Surrogate-model predictions

monoclinic HfO2 in P21/c, one Mg atom in place of a host Hf atom paired with Lu occupying one Hf site at nearest-neighbour distance / ML-estimated HSE06 / energy released by the reaction Lu_Hf(0) + Mg_Hf(+1) → Lu_Hf–Mg_Hf(+1): 0.76 eV
orthorhombic Si2N2O, one Ta atom in place of a host Si atom in the first coordination shell of a vacancy left by a missing O atom / surrogate HSE06 (remark: shallow levels aren't counted) / (+1/0) level measured from the valence band maximum: 3.52 eV
α-quartz SiO2, nearest-neighbor pair of a Be atom at an interstitial site and C replacing an O atom / estimated HSE06 / binding energy (positive if they attract) (C_O(-2) + Be_i(0) → C_O–Be_i(-2)): 1.14 eV
rhombohedral LaAlO3, single H interstitial with the Zn-on-Al substitution as its nearest neighbour / ML-estimated HSE06 (remark: shallow levels aren't counted) / energy of the 0/-2 transition above the valence band top: 4.52 eV
3C-SiC, Nb interstitial carrying total charge +3 / surrogate HSE06 / energy barrier for diffusion (excluding formation): 2.46 eV
W in Im-3m, W-site Hf with an adjacent W vacancy, bcc / ML-r2SCAN / long-range migration barrier: 1.98 eV
w-AlN, 1NN complex of an extra Be atom between lattice sites with an interstitial H atom / estimated HSE06 / binding energy, neutral complex from neutral partners: 2.22 eV
GaN in P63mc, Ba hopping via vacancies, wurtzite, on Ga's site, paired with a vacancy of Ga, charge -4 / ML-estimated r2SCAN / migration barrier: 2.69 eV
cubic Sc2O3 in Ia-3, La replacing a Sc atom paired with Re substituting for Sc / surrogate HSE06 (remark: shallow levels aren't counted) / ε(-2/-3) above the valence band maximum: 5.67 eV
monoclinic ZrO2, Mg substituting for Zr as a nearest neighbour of interstitial Fe / ML-HSE06 (remark: shallow levels aren't counted) / depth of the 0/-1 level below the CBM: 2.32 eV
zircon (ZrSiO4), nearest-neighbour pair of one Br atom in place of a host O atom and one Ta atom in place of a host Zr atom / ML-predicted HSE06 / binding energy for Br_O(0) + Ta_Zr(0) → Br_O–Ta_Zr(0): 1.04 eV
diamond, W_int in charge state +1 / ML-estimated r2SCAN / hopping barrier for long-range diffusion: 3.22 eV
zinc-blende SiGe, substitutional Se on the Si site immediately neighbouring one F atom in an interstitial position, an ordered alloy / ML-estimated HSE06 / defect-pair binding energy for Se_Si(0) + F_i(-1) → Se_Si–F_i(-1): 0.37 eV
romarchite (SnO), Al_Sn-Mn_Sn complex / surrogate HSE06 / energy gain upon Al_Sn(0) + Mn_Sn(0) → Al_Sn–Mn_Sn(0): 0.34 eV
cuprite Cu2O, single Si atom replacing Cu next to Te at a site normally held by O / surrogate HSE06 / neutral-state association energy: 0.43 eV
bixbyite In2O3, nearest-neighbor pair of a W_In substitution and I on the O site / surrogate HSE06 / association energy for I_O(+3) + W_In(+3) → I_O–W_In(+6): -2.21 eV
2H-MoS2 in P63/mmc, complex of Se at a site normally held by S and O at an interstitial site at nearest-neighbour separation / estimated HSE06 / binding energy with pair and constituents neutral: -0.07 eV
zinc-blende GaAs, Cu on Ga's site next to Lu on Ga's site / surrogate HSE06 / binding energy when E_F lies at the conduction band's bottom: 0.06 eV
rutile SnO2 in P42/mnm, one Ta atom in place of a host Sn atom and a single Be atom replacing Sn side by side / surrogate HSE06 / energy released by the reaction Be_Sn(-1) + Ta_Sn(+1) → Be_Sn–Ta_Sn(0): 0.89 eV
sphalerite ZnSe, C on Se's site next to Ta on Zn's site / ML-HSE06 / binding energy of the neutral pair: 2.55 eV
A-type La2O3, Cl on O's site next to N on O's site / surrogate HSE06 (remark: shallow levels aren't counted) / ε(-1/-2) referenced to the valence band edge: 5.15 eV
InGaZnO4 in P2/m, Si at a site normally held by Ga with Be on the Zn sublattice as its nearest neighbour, an ordered alloy / ML-estimated HSE06 / binding energy of the complex formed via Be_Zn(+1) + Si_Ga(+1) → Be_Zn–Si_Ga(+2): -0.18 eV
CaF2 in Fm-3m, C on F's site next to Mo on Ca's site / estimated HSE06 (remark: shallow levels aren't counted) / transition level above valence band (+5/+4): 3.08 eV
alpha-Al2O3 in R-3c, nearest-neighbour configuration of interstitial Na and an extra H atom between lattice sites / surrogate HSE06 / energy released by the reaction H_i(+1) + Na_i(+1) → H_i–Na_i(+2): -0.12 eV
zinc-blende InP in F-43m, Ga-on-In substitution immediately neighbouring Hf occupying one In site / estimated HSE06 / binding energy (positive if they attract) (between neutral defects): -0.01 eV
zinc-blende GaP, Hf on Ga's site next to interstitial Cu / ML-predicted HSE06 / binding energy associated with Hf_Ga(+1) + Cu_i(-1) → Hf_Ga–Cu_i(0): 0.85 eV
garnet Y3Al5O12, mobile interstitial Ca with charge +2 / ML-predicted r2SCAN / long-range migration barrier: 1.12 eV
zinc-blende CdTe in F-43m, Ba occupying one Cd site with C substituting for Te as its nearest neighbour / ML-predicted HSE06 / binding energy (positive if they attract) (between neutral defects): 0.76 eV
β-Si3N4, nearest-neighbour pair of Ga substituting for N and the O interstitial / surrogate HSE06 (remark: shallow levels aren't counted) / ε(+4/+3) referenced to the valence band edge: 0.19 eV
wurtzite ZnO in P63mc, Sn on Zn's site next to Te on O's site / surrogate HSE06 / binding energy (attraction positive) for Sn_Zn(+2) + Te_O(0) → Sn_Zn–Te_O(+2): 0.09 eV
germanium, P on Ge's site next to interstitial Li / ML-HSE06 (remark: shallow levels aren't counted) / transition level above valence band (+2/0): 0.55 eV
HfZrO4 in Pc, As on Hf's site next to Zr on O's site, an ordered alloy / ML-predicted HSE06 / binding energy (positive if they attract) (As_Hf(+1) + Zr_O(+4) → As_Hf–Zr_O(+5)): 1.78 eV